These calculated values have been blurred a little, so none is exact

| formula | symmetry | case | theory | remark | result |
|---|---|---|---|---|---|
| monoclinic ZrO2 | - | F_O substitution paired with Nb substituting for Zr | approximate HSE06 | - | association energy for F_O(+1) + Nb_Zr(-1) → F_O–Nb_Zr(0) 0.33 eV |
| diamond | - | C_i defect and substitutional Al on the C site on neighbouring sites | approximate HSE06 | - | binding energy of the neutral pair 2.81 eV |
| rutile SnO2 | - | nearest-neighbour pair of the Ta_Sn substitutional defect and one Zn atom in place of a host Sn atom | approximate HSE06 | - | binding energy (positive if they attract) (between neutral defects) 3.07 eV |
| quartz-type GeO2 | - | Al on Ge's site next to F on O's site | approximate HSE06 | Al_Ge–F_O(-2) is lower with its parts further apart | binding energy (Fermi level at the conduction band's bottom) -0.79 eV |
| anatase TiO2 | I41/amd | Mg on Ti's site next to Y on Ti's site | approximate HSE06 | - | binding energy for Mg_Ti(0) + Y_Ti(-1) → Mg_Ti–Y_Ti(-1) 0.5 eV |
| low quartz (SiO2) | - | Ge substituting for Si adjacent to Hf substituting for Si | approximate HSE06 | - | energy gain upon Ge_Si(0) + Hf_Si(0) → Ge_Si–Hf_Si(0) 0.43 eV |
| zinc-blende SiGe | F-43m | Sb_Si substitutional defect next to the Ge monovacancy, an ordered alloy | approximate HSE06 | Sb_Si–v_Ge(0) can rearrange into a lower defect; Sb_Si–v_Ge can rearrange into a lower defect; v_Ge(0) can rearrange into a lower defect | E_B (neutral) 1.88 eV |
| 3C-SiC | - | Al_Si-N_C pair | approximate HSE06 | Al_Si(0) may not be converged | binding energy, neutral complex from neutral partners 3.11 eV |
| β-Si3N4 | - | boron in place of one silicon atom beside an aluminum atom occupying a silicon site | approximate HSE06 | the host may rearrange around Al_Si–B_Si(+1) | binding energy of the +1 complex 1.41 eV |
| 2H-AlN | - | 1NN complex of the Ga-on-Al substitution with substitutional C on the N site | approximate HSE06 | - | association energy for C_N(+1) + Ga_Al(0) → C_N–Ga_Al(+1) -0.31 eV |
| c-Si | - | In in place of one Si atom paired with Se replacing a Si atom | approximate HSE06 | - | energy lowering upon pairing, In_Si(-1) + Se_Si(+1) → In_Si–Se_Si(0) 0.81 eV |
| Ge-I | - | As in place of one Ge atom paired with an O interstitial | approximate HSE06 | - | binding energy of the neutral pair 0.35 eV |
| HfZrO4 | Pc | nearest-neighbour configuration of substitutional F on the O site and Y substituting for Zr, an ordered alloy | approximate HSE06 | - | energy released by the reaction F_O(-1) + Y_Zr(-1) → F_O–Y_Zr(-2) 0.2 eV |
| zinc-blende CdTe | - | Ga on Cd's site next to a vacancy of Te | approximate HSE06 | - | binding energy when E_F lies at the valence band's top -1.03 eV |
| zinc-blende GaAs | F-43m | one S atom in place of a host As atom with Se on the As sublattice as its nearest neighbour | approximate HSE06 | - | binding energy (attraction positive) for S_As(+1) + Se_As(+1) → S_As–Se_As(+2) -0.23 eV |
| cubic In2O3 | - | C on O's site next to Ti on In's site | approximate HSE06 | - | binding energy associated with C_O(+2) + Ti_In(+1) + 2 e⁻ → C_O–Ti_In(+1) 0.18 eV |
| zinc-blende InP | F-43m | O_P-V_In pair | approximate HSE06 | O_P–v_In can rearrange into a lower defect; v_In can rearrange into a lower defect | equilibrium binding energy at mid-gap 1.81 eV |
| InGaZnO4 | P2/m | vacancy of In next to a vacancy of O, an ordered alloy | approximate HSE06 | - | pair binding energy (v_In(-2) + v_O(+2) → v_In–v_O(0)) 2.12 eV |
| beta-Ga2O3 | C2/m | Al_Ga-Zn_Ga pair | approximate HSE06 | - | energy gain upon Al_Ga(0) + Zn_Ga(-1) → Al_Ga–Zn_Ga(-1) 0.02 eV |
| polar orthorhombic HfO2 | - | first-neighbour pair formed by the N-on-O substitution and a single Al atom replacing Hf | approximate HSE06 | Al_Hf–N_O(+4) has rearranged away from the named sites; the host may rearrange around N_O(+5); N_O(+5) may not be converged | binding energy of the +4 complex 3.29 eV |
| CaF2 | Fm-3m | nearest-neighbour pair of substitutional Na on the Ca site and the V_F defect | approximate HSE06 | - | fixed-charge binding energy for Na_Ca(-1) + v_F(-1) → Na_Ca–v_F(-2) -0.97 eV |
| zincite (ZnO) | - | Mg_Zn substitutional defect in the first coordination shell of the Li interstitial | approximate HSE06 | - | Fermi-level-dependent binding energy at the conduction band's bottom -0.42 eV |
| hafnon, HfSiO4 | - | F substituting for O directly beside the N-on-O substitution | approximate HSE06 | - | binding energy (positive if they attract) (F_O(+1) + N_O(0) → F_O–N_O(+1)) -0.12 eV |
| cubic Y2O3 | Ia-3 | Hf_Y-O_i pair | approximate HSE06 | - | fixed-charge binding energy (q = +2) -0.37 eV |
| rhombohedral perovskite LaAlO3 | - | single Al vacancy adjacent to the V_O defect | approximate HSE06 | - | binding energy for all-neutral constituents 7.23 eV |
| α-Al2O3 | R-3c | single Si atom replacing Al with one Ge atom in place of a host Al atom as its nearest neighbour | approximate HSE06 | - | binding energy (Fermi level at the valence band's top) 0.03 eV |
| A-type La2O3 | - | interstitial H next to interstitial H | approximate HSE06 | - | association energy for H_i(-1) + H_i(-1) → H_i–H_i(-2) -0.19 eV |
| tungstenite (WS2) | P63/mmc | complex of N in place of one S atom and a S vacancy | approximate HSE06 | - | pair binding energy at total charge 0 0.88 eV |
| molybdenite (MoS2) | P63/mmc | Cl_S substitution paired with tungsten replacing a molybdenum atom | approximate HSE06 | - | energy lowering upon pairing, Cl_S(+1) + W_Mo(0) → Cl_S–W_Mo(+1) -0.07 eV |